Surrogate-model predictions

{"formula": "ordered Hf0.5Zr0.5O2", "sg": "Pc", "case": "Li_Hf-Be_Zr, ordered alloy", "xc": "ML-predicted HSE06", "remark": "shallow levels aren't counted", "(-3/-5) defect level below the bottom of the conduction band [eV]": 3.36}
{"formula": "β-Ga2O3", "sg": "C2/m", "case": "Li on Ga's site next to interstitial O", "xc": "estimated HSE06", "remark": "shallow levels aren't counted", "(-2/-4) defect level below the bottom of the conduction band [eV]": 0.08}
{"formula": "wurtzite GaN", "sg": "P63mc", "case": "Li on Ga's site next to interstitial Cu", "xc": "ML-predicted HSE06", "remark": "shallow levels aren't counted", "(+1/0) defect level below the bottom of the conduction band [eV]": 2.59}
{"formula": "aluminum nitride (AlN)", "case": "Sb_Al-Fe_Al", "xc": "estimated HSE06", "remark": "shallow levels aren't counted", "(+2/+1) defect level below the bottom of the conduction band [eV]": 3.45}
{"formula": "zircon-type HfO4Si", "case": "vanadium in an interstitial position next to cobalt in an interstitial position", "xc": "estimated HSE06", "remark": "shallow levels aren't counted", "(+5/+4) defect level below the bottom of the conduction band [eV]": 5.51}
{"formula": "ferroelectric orthorhombic HfO2", "case": "Hf_i-Ti_Hf", "xc": "ML-estimated HSE06", "remark": "shallow levels aren't counted", "(+4/+3) defect level below the bottom of the conduction band [eV]": 3.03}
{"formula": "sinoite (N2OSi2)", "case": "Sc_Si-S_N", "xc": "ML-predicted HSE06", "remark": "shallow levels aren't counted", "(0/-2) defect level below the bottom of the conduction band [eV]": 0.95}
{"formula": "3C-CSi", "sg": "F-43m", "case": "Be_Si-As_C", "xc": "estimated HSE06", "remark": "shallow levels aren't counted", "(+1/0) defect level below the bottom of the conduction band [eV]": 1.96}
{"formula": "A-La2O3", "case": "vanadium in an interstitial position next to sulfur incorporated on the oxygen sublattice", "xc": "ML-estimated HSE06", "remark": "shallow levels aren't counted", "(+3/+2) defect level below the bottom of the conduction band [eV]": 2.48}
{"formula": "rhombohedral AlLaO3", "sg": "R-3c", "case": "Sn_Al-C_O", "xc": "ML-predicted HSE06", "remark": "shallow levels aren't counted", "(+1/0) defect level below the bottom of the conduction band [eV]": 2.67}
{"formula": "ceria (CeO2)", "sg": "Fm-3m", "case": "Co_i-Mg_Ce", "xc": "ML-HSE06", "remark": "shallow levels aren't counted", "(+1/0) defect level below the bottom of the conduction band [eV]": 1.61}
{"formula": "alpha-quartz SiO2", "sg": "P3221", "case": "Sr on Si's site next to a vacancy of O", "xc": "ML-estimated HSE06", "remark": "shallow levels aren't counted", "(+2/+1) defect level below the bottom of the conduction band [eV]": 6.81}